Surrogate-model predictions for known or invented materials (not calculations).

formula; space group; system; functional; remark; result
Ga10Si2O19; Cmc21; interstitial V; an ML model of the study of a defect (r²SCAN, against HSE06's band edges); further charges may be stable; defect formation energy at mid-gap under the most favorable growth conditions 0.1 eV
CdNpBr6; C2/m; Zn on Np's site; an ML model of the study of a defect (r²SCAN+rVV10, against HSE06's band edges, with one trapped carrier's self-interaction removed); further charges may be stable; defect formation energy at mid-gap under the most favorable growth conditions 2.0 eV
cubic ordered Mg0.25Zn0.75S; P-43m; substitutional F on the S site (F_S), at the chemical potential limit most favorable to the defect; ML-r²SCAN with HSE06 band edges; further charges may be stable; formation energy ΔE_f with the Fermi level at the center of the bandgap 1.3 eV
tetragonal BaF4Ge; P4/nmm; F vacancy defect (v_F), at the chemical potential limit most favorable to the defect; ML-r²SCAN+rVV10 with HSE06 band edges; further charges may be stable; formation energy ΔE_f with the Fermi level at the center of the bandgap 0.5 eV